- Si0.68Y0.32O1.84 glass: ML-DFT-r2SCAN (remark: a learned potential made the glass) form. energy -3.2 eV atom⁻¹
- Ge18S56Te26 glass: ML-r2SCAN+D3 (remark: a learned potential made the glass) form. energy -0.1 eV atom⁻¹
- As12S88 glass: ML-r2SCAN+D3 (remark: a learned potential made the glass) form. energy 0.0 eV atom⁻¹
- amorphous As44Mg43Y13 oxide: ML-DFT-r2SCAN (remark: a learned potential made the glass) form. energy -2.6 eV atom⁻¹
- As26S28Sb7Si28Te11 glass: ML-r2SCAN+D3 (remark: a learned potential made the glass) form. energy -0.2 eV atom⁻¹
- As38Ge10S8Se44 glass: ML-r2SCAN+D3 (remark: a learned potential made the glass) form. energy -0.1 eV atom⁻¹
- Si0.76Sr0.18La0.06OxNy glass (N/(N+O) = 0.13): ML-DFT-r2SCAN (remark: a learned potential made the glass) form. energy -2.8 eV atom⁻¹
- amorphous Ge25As29Si8S38: ML-r2SCAN+D3 (remark: a learned potential made the glass) form. energy -0.2 eV atom⁻¹
- amorphous As32Mg15Ge3Se50: ML-r2SCAN+D3 (remark: a learned potential made the glass) form. energy -0.3 eV atom⁻¹
- amorphous Al74La19N7 oxide: ML-DFT-r2SCAN (remark: a learned potential made the glass) form. energy -3.2 eV atom⁻¹
- As40Ga56Ge4 glass: ML-r2SCAN+D3 (remark: a learned potential made the glass) form. energy -0.4 eV atom⁻¹
- amorphous As24Sb32Te44: ML-r2SCAN+D3 (remark: a learned potential made the glass) form. energy 0.0 eV atom⁻¹
- amorphous Si43Dy32Ta16Ti9 oxynitride with 25% N: ML-DFT-r2SCAN (remark: a learned potential made the glass) form. energy -2.6 eV atom⁻¹
- Si0.62Mg0.19Al0.19O1.715 glass: ML-DFT-r2SCAN (remark: a learned potential made the glass) form. energy -3.0 eV atom⁻¹
- amorphous Ga18Sb6Te76: ML-r2SCAN+D3 (remark: a learned potential made the glass) form. energy -0.1 eV atom⁻¹
- amorphous Si49Al22Sc20Ti9 oxide: ML-DFT-r2SCAN (remark: a learned potential made the glass) form. energy -3.1 eV atom⁻¹